Surrogate-model predictions

{"formula": "aluminium nitride (AlN)", "case": "complex of a Zn atom occupying an Al lattice site and a Si atom occupying an Al lattice site (ZnAl–SiAl)", "xc": "ML-estimated DFT-HSE06", "binding energy (> 0 is attractive) for Si(Al)⁺ + Zn(Al)⁰ -> (Si(Al)–Zn(Al))⁺ [eV]": 0.16}